At the ML-r2SCAN+rVV10 with HSE06 band edges level, a film of Sc(0001) on TiO2-ended BaTiO<sub>3</sub>(001) shows an E<sub>c</sub> − E<sub>F</sub> at the interface of -0.14 eV.
At the ML-r2SCAN+rVV10 with HSE06 band edges level, a film of TiN(001) on Sn-ended SrSnO<sub>3</sub>(010) shows an E<sub>c</sub> − E<sub>F</sub> at the interface of -0.04 eV.
According to ML-r2SCAN+rVV10 with HSE06 band edges, a film of Tl(0001) on ZnO(10−10) has an E<sub>c</sub> − E<sub>F</sub> at the interface of -0.03 eV.
At the ML-r2SCAN+rVV10 with HSE06 band edges level, Bi(0001) on Hf-ended SrHfO3(101) (orthorhombic perovskite structure) shows an E<sub>c</sub> − E<sub>F</sub> at the interface of 3.20 eV.
At the ML-r2SCAN+rVV10 with HSE06 band edges level, a film of Sn(100) on KBr(001) shows an E<sub>c</sub> − E<sub>F</sub> at the interface of 2.71 eV.
According to ML-r2SCAN+rVV10 with HSE06 band edges, a film of In(101) on Ca-ended CaTiO<sub>3</sub>(010) has an E<sub>c</sub> − E<sub>F</sub> at the interface of 0.70 eV.
At the ML-r2SCAN+rVV10 with HSE06 band edges level, a film of Sb(0001) on BaWO<sub>4</sub>(001) shows an E<sub>c</sub> − E<sub>F</sub> at the interface of 2.57 eV.
At the ML-r2SCAN+rVV10 with HSE06 band edges level, a film of Cr(110) on CeO<sub>2</sub>(111) shows an E<sub>c</sub> − E<sub>F</sub> at the interface of 0.61 eV.
According to ML-r2SCAN+rVV10 with HSE06 band edges, a film of CuAu(101) on Li<sub>2</sub>O(111) has an E<sub>c</sub> − E<sub>F</sub> at the interface of 5.21 eV.
At the ML-r2SCAN+rVV10 with HSE06 band edges level, a film of TiN(001) on baddeleyite-structured ZrO<sub>2</sub>(001) shows an E<sub>c</sub> − E<sub>F</sub> at the interface of 0.87 eV.
At the ML-r2SCAN+rVV10 with HSE06 band edges level, a film of Ir(001) on BaSO<sub>4</sub>(001) shows an E<sub>c</sub> − E<sub>F</sub> at the interface of 4.63 eV.
According to ML-r2SCAN+rVV10 with HSE06 band edges, Zr(0001) on BaWO4(101) (scheelite structure) has an E<sub>c</sub> − E<sub>F</sub> at the interface of 1.20 eV.